ML estimates for real and hypothetical materials (not first-principles results).

When MgCuBiO2F3 [P-1, no. 2] is calculated with ML-r2SCAN, the electron effective mass m* is 13 m₀.

When ordered LiTaSn0.5Ge0.5S5 [Pmn21, no. 31] is calculated with ML-r2SCAN, the electron effective mass m* is 0.8 m₀.

When NaCuTe [P4/nmm, no. 129] is calculated with ML-r2SCAN, the electron effective mass m* is 0.16 m₀.

When Sr4PdSn3O12 [P-1] is calculated with ML-r2SCAN, the electron effective mass m* is 1.0 m₀.

We ran ML-r2SCAN+rVV10 on PtN3O4F11 [Pa-3, no. 205] and found that its electron effective mass m* is 11 m₀.

We ran ML-r2SCAN on YNb7O19 [P-6c2, no. 188] and found that its electron effective mass m* is 2.7 m₀.

We ran ML-r2SCAN+rVV10 on Sr4ZrAg2Se7 [P213, no. 198] and found that its electron effective mass m* is 2.0 m₀.

When K3YSi2O7 [P63/mcm, no. 193] is calculated with ML-r2SCAN, the electron effective mass m* is 0.6 m₀.

We ran ML-HSE06 with spin-orbit coupling where it matters, over all directions on ScIn5Al6O18 [Pmc21] and found that its electron effective mass m* is 0.4 m₀.

We ran ML-r2SCAN on Tl2Pb2Ge2O7 [P-3m1] and found that its electron effective mass m* is 0.5 m₀.

We ran ML-r2SCAN+rVV10 on LiMgI3 [P21/m, no. 11] and found that its electron effective mass m* is 0.6 m₀.

When ordered Sr0.8Ca0.2F2 [I4/m, no. 87] is calculated with ML-r2SCAN, the electron effective mass m* is 0.6 m₀.

When Bi4CoSe7 [C2/m, no. 12] is calculated with ML-r2SCAN, the electron effective mass m* is 2.6 m₀.

We ran ML-r2SCAN+U on BaS(SbO4)2 [P-3, no. 147] and found that its electron effective mass m* is 1.0 m₀.

We ran ML-r2SCAN on EuBeH4 [Pnma, no. 62] and found that its electron effective mass m* is 1.0 m₀.

We ran ML-r2SCAN on K2LuIO6 [Fm-3m, no. 225] and found that its electron effective mass m* is 0.5 m₀.

We ran ML-r2SCAN on Cs2In4O7 [P-31m] and found that its electron effective mass m* is 0.26 m₀.

When SrB2O4 [Pbcn] is calculated with ML-r2SCAN, the electron effective mass m* is 0.5 m₀.

We ran ML-r2SCAN on CsGaP2 [P21, no. 4] and found that its electron effective mass m* is 0.7 m₀.

When C13H21NO2 [P-1, no. 2] is calculated with ML-r2SCAN+rVV10, the electron effective mass m* is 7 m₀.

When Ba2W3Se10 [C2/m] is calculated with ML-r2SCAN+U, the electron effective mass m* is 2.0 m₀.

When CrSi23O48 [P1, no. 1] is calculated with ML-r2SCAN, the electron effective mass m* is 45 m₀.

We ran ML-r2SCAN, over all directions on InSrO2 [P1, no. 1] and found that its electron effective mass m* is 0.7 m₀.

We ran ML-r2SCAN on Nd3ReO7 [Amm2] and found that its electron effective mass m* is 5 m₀.

We ran ML-r2SCAN+rVV10 on C10H13ClO2 [P21, no. 4] and found that its electron effective mass m* is 7 m₀.

When CdAl2Se4 [R-3m] is calculated with ML-r2SCAN+rVV10, the electron effective mass m* is 0.21 m₀.

We ran ML-r2SCAN on Ba2CaTe3O9 [C2, no. 5] and found that its electron effective mass m* is 2.2 m₀.

We ran ML-r2SCAN+rVV10 on GeSCl2 [Pnna, no. 52] and found that its electron effective mass m* is 0.8 m₀.

We ran ML-r2SCAN on KFrAl2O(AsO4)2 [Pnma, no. 62] and found that its electron effective mass m* is 0.5 m₀.

We ran ML-r2SCAN+rVV10 on Ag(Te4H4N2)(NO2) [C2/c] and found that its electron effective mass m* is 0.8 m₀.

When C16H15BrF2O2Se [P-1, no. 2] is calculated with ML-r2SCAN+rVV10, the electron effective mass m* is 6 m₀.

When Al8In3GaSb12 [P3m1, no. 156] is calculated with ML-r2SCAN+rVV10, the electron effective mass m* is 0.13 m₀.